Surrogate-model predictions

Formula; Theory; Remark; Work of separation [J/m²]
scandium monogermanide (010) grown on Ti5Te4(110); surrogate r2SCAN+rVV10; -; 1.2
PtSb(10-11) grown on yttrium disilicate (110); surrogate r2SCAN+rVV10; this method failed a lab check: work of separation; 0.8
Pm-3n V3Ge(100) on P-6m2 MoP(10-10); surrogate r2SCAN+rVV10; -; 3.8
yttrium phosphide (100) grown on zirconium silicate (110); surrogate r2SCAN+rVV10; this method failed a lab check: work of separation; 0.6
LaCu2(0001) grown on Ag5SbS4(010); surrogate r2SCAN+rVV10; this method failed a lab check: work of separation; 2.1
nickel diantimonide (010) grown on LiTa3O8(110); surrogate r2SCAN+rVV10; this method failed a lab check: work of separation; 0.4
Cr5B3(112) grown on NbIr(101); surrogate r2SCAN+rVV10; -; 5.1
zirconium monogermanide (010) grown on TbZn(100); surrogate r2SCAN+rVV10; -; 2.8
tantalum phosphide (101) grown on nickel antimonide (10-10); surrogate r2SCAN+rVV10; -; 1.6
Pm-3m NbO(100) on Pm-3m BaNbO3(100); surrogate r2SCAN+rVV10; -; 4.4
ruthenium(0001) grown on rubidium auride oxide (110); surrogate r2SCAN+rVV10; this method failed a lab check: work of separation; 0.6
lanthanum fluorosulfide (101) grown on cubic germanium telluride (100); surrogate r2SCAN+rVV10; -; 1
Cu15Si4(110) grown on potassium iodide (110); surrogate r2SCAN+rVV10; this method failed a lab check: work of separation; 0.6
PdCoO2(0001) grown on bismuth iridate (111); surrogate r2SCAN+rVV10; -; 3.1
PdCoO2(0001) grown on holmium(0001); surrogate r2SCAN+rVV10; -; 6.1
molybdenum phosphide (0001) grown on Pd2Ge(11-21); surrogate r2SCAN+rVV10; -; 3.8
Ti2AlN(0001) grown on TaIr3(111); surrogate r2SCAN+rVV10; -; 5.8
molybdenum disilicide (001) grown on LaNi2(100); surrogate r2SCAN+rVV10; -; 3.6
Ta2Ni(110) grown on tantalum dioxide (100); surrogate r2SCAN+rVV10; -; 3.6
PtCoO2(01−12)/rhenium(0001) interface; surrogate r2SCAN+rVV10; this method has passed no lab check, and failed one on pairs that react; 3.1
zirconium digermanide (021) grown on SrSn2As2(0001); surrogate r2SCAN+rVV10; -; 0.8
La(111) on Mo2N(001) (anti-anatase structure); surrogate r2SCAN+rVV10; this method has passed no lab check, and failed one on pairs that react; 2.7
Cu3Au(111) grown on niobium diselenide (0001); surrogate r2SCAN+rVV10; -; 1.3
Ti2InN(10-10) grown on hafnium ditelluride (0001); surrogate r2SCAN+rVV10; -; 0.7
Ti-terminated titanium silicon carbide (0001)/CuZn(110) interface; surrogate r2SCAN+rVV10; this method has passed no lab check, and failed one on pairs that react; 3.9
zirconium(0001) grown on praseodymium hexaboride (111); surrogate r2SCAN+rVV10; -; 3.3
iridium(100) grown on CuRhO2(10-14); surrogate r2SCAN+rVV10; this method failed a lab check: work of separation; 3
ScPt3(111) grown on titanium silicon carbide (0001); surrogate r2SCAN+rVV10; -; 5
LuRh2(110) grown on Sb2Te(0001); surrogate r2SCAN+rVV10; -; 2.4
Ti3Se4(11-20) grown on tetragonal molybdenum dioxide (100); surrogate r2SCAN+rVV10; -; 0.8
molybdenum mononitride (10−11)/iridium(111) interface; surrogate r2SCAN+rVV10; this method has passed no lab check, and failed one on pairs that react; 4.1
copper indium diselenide (110) grown on lanthanum copper oxyselenide (100); surrogate r2SCAN+rVV10; -; 0.6